Surrogate-model predictions

compound, method, remark, interfacial work of separation [J/m^2]
Bi2Ir2O7(100)/Ca2Si(001), estimated r2SCAN+rVV10, this method failed a lab check: work of separation, 2.83
Pm-3m RuAl(110) on I-42d CuInS2(101), estimated r2SCAN+rVV10, this method failed a lab check: work of separation, 1.95